Surrogate-model predictions

Crystal	Functional	Remark	Work of interfacial separation [J m-2]
Fd-3m Ti2C(100) on Pnnm OsP2(101)	ML-r2SCAN+rVV10	this method failed a lab check: work of separation	4.13
Imm2 Cu2GeTe3(121) on Pm-3m ZrIr3(111)	ML-r2SCAN+rVV10	-	2.58
beryllium oxide (11-20) [P6_3mc] grown on lithium fluoride (100) [Fm-3m]	ML-r2SCAN+rVV10	-	0.38
P4/mbm Nb3Si2(110) on Pm-3m ScPt3(110)	ML-r2SCAN+rVV10	-	5.36
P4/nmm TaMoN(001) on P42/mnm MnO2(100)	ML-r2SCAN+rVV10	this method failed a lab check: work of separation	2.28
indium monosulfide (010) [Pnnm] grown on titanium disulfide (0001) [P-3m1]	ML-r2SCAN+rVV10	-	0.23
niobium digermanide (0001) [P6_222] grown on samarium(0001) [P6_3/mmc]	ML-r2SCAN+rVV10	-	2.96
ErMg(110) [Pm-3m] grown on dicobalt silicide (100) [Pnma]	ML-r2SCAN+rVV10	-	3.88
titanium monosilicide (001) [Pnma] grown on strontium hydride (100) [Pnma]	ML-r2SCAN+rVV10	this method failed a lab check: work of separation	1.46
magnesium fluoride (110) [P4_2/mnm] grown on silver molybdate (110) [Fd-3m]	ML-r2SCAN+rVV10	-	0.6
tantalum nitride (10-10) [P-62m] grown on hafnium ditelluride (0001) [P-3m1]	ML-r2SCAN+rVV10	-	1.36
yttrium disilicide (10-10) [P6/mmm] grown on tungsten(110) [Im-3m]	ML-r2SCAN+rVV10	-	3.84
platinum digermanide (110) [Pnnm] grown on silver(100) [Fm-3m]	ML-r2SCAN+rVV10	-	1.57
platinum digermanide (010) [Pnnm] grown on trichromium silicide (110) [Pm-3n]	ML-r2SCAN+rVV10	-	4.05
R-3m Ti8C5(01-12) on Fm-3m DyH2(111)	ML-r2SCAN+rVV10	-	2.09
Nb4N5(100) [I4/m] grown on TaNi2(112) [I4/mmm]	ML-r2SCAN+rVV10	-	3.55
nickel monoaluminide (110) [Pm-3m] grown on La2BiO2(101) [I4/mmm]	ML-r2SCAN+rVV10	-	1.57
Cmcm InPO4(010) on Pnma Ca2SiO4(100)	ML-r2SCAN+rVV10	-	0.84
tantalum hemicarbide (0001) [P-3m1] grown on LaMg3(111) [Fm-3m]	ML-r2SCAN+rVV10	-	3.01
holmium(10-10) [P6_3/mmc] grown on dinickel silicide (100) [Pnma]	ML-r2SCAN+rVV10	-	3.86
LiGa(111) [Fd-3m] grown on barium sulfide (100) [Fm-3m]	ML-r2SCAN+rVV10	this method failed a lab check: work of separation	0.63
aluminum fluoride (11-20) [R-3c] grown on red lead (100) [Pbam]	ML-r2SCAN+rVV10	-	0.94
Cu3Al(100) [Pmmn] grown on scandium dodecaboride (111) [Fm-3m]	ML-r2SCAN+rVV10	-	4.24
Pm-3m KMgH3(110) on R3c BiAlO3(11-20)	ML-r2SCAN+rVV10	-	2.16
diiridium phosphide (100) [Fm-3m] grown on calcium uranate (01-12) [R-3m]	ML-r2SCAN+rVV10	this method failed a lab check: work of separation	1.68
niobium carbide (100) [Fm-3m] grown on lead telluride (100) [Fm-3m]	ML-r2SCAN+rVV10	this method failed a lab check: work of separation	0.88
Pm-3m CoGa(110) on P6/mmm NbB2(0001)	ML-r2SCAN+rVV10	-	4.67
Fm-3m Cu(100) on Fm-3m K2O(110)	ML-r2SCAN+rVV10	this method failed a lab check: work of separation	0.91
molybdenum ditelluride (001) [P2_1/m] grown on terbium(0001) [P6_3/mmc]	ML-r2SCAN+rVV10	-	1.94
rubidium sulfide (111) [Fm-3m] grown on Ca3SnO(110) [Pm-3m]	ML-r2SCAN+rVV10	-	0.6
Cc Cu2SiS3(010) on P63/mmc GaS(0001)	ML-r2SCAN+rVV10	-	0.21
Cu6Sn5(100) [C2/c] grown on rhenium(0001) [P6_3/mmc]	ML-r2SCAN+rVV10	-	3.11